| crystal | theory | remark | formation energy [eV per atom] |
|---|---|---|---|
| a-Mg$_{0.4}$Al$_{0.38}$Si$_{0.16}$Ti$_{0.06}$O$_{1.41}$ | ML-r2SCAN | a learned potential made the glass | -3.02 |
| a-Ga$_{0.17}$Si$_{0.08}$Te$_{0.49}$S$_{0.26}$ | ML-r2SCAN+D3 | a learned potential made the glass | -0.28 |
| a-Al$_{0.56}$Mg$_{0.23}$Si$_{0.21}$O$_{1.49}$ | ML-r2SCAN | a learned potential made the glass | -3.03 |
| amorphous Sc41Al35Si24 oxynitride with 26% N | ML-r2SCAN | a learned potential made the glass | -2.76 |